Values estimated by a neural network for possibly hypothetical materials (not calculations)

Within ML-r²SCAN, LaGaWSe3O3 [P2_1, #4] is found to have an atomic volume of 20.3 Å³ per atom.